Values estimated by a neural network for known or invented materials

With ML-DD-r2SCANH with spin-orbit coupling, we obtain for BaAlF5 (P212121) a predicted energy band gap of 11.3 eV.
Calculations on Si–La–Al–O glass (15.8 at.% Si, 11 at.% La, 9.9 at.% Al and 63.2 at.% O) with ML-r2SCAN (remark: a learned potential made the glass) yield a formation energy per atom (ΔE_f) of -3.2 eV per atom.
With ML-r2SCAN, we obtain for trigonal manganese magnesium carbide (Mn₂Mg₂C) (P3̄) an elastic shear modulus of 50 GPa.
With ML-HSE06, we obtain for monoclinic Ca₄Si₉Hg₂O₂₄ (P2) a predicted energy band gap of 4.4 eV.
With ML-r2SCAN, we obtain for oxygen in platinum at 600 K a grain boundary segregation free energy of -0.5 eV.
With ML-r2SCAN, we obtain for TiNi7In16 (I4/mmm) an enthalpy of formation of -0.1 eV per atom.
With ML-r2SCAN with HSE06's shift, we obtain for Sn–Te–O glass (27.7 at.% Sn, 5.7 at.% Te and 66.7 at.% O) (remark: a learned potential made the glass; this method failed a lab check) a predicted optical band gap (Tauc) of 2.5 eV.
With ML-r2SCAN+rVV10, we obtain for trigonal cesium indium tin chloride (CsInSnCl₆) (P312) an electron band mass of 1.2 m_e.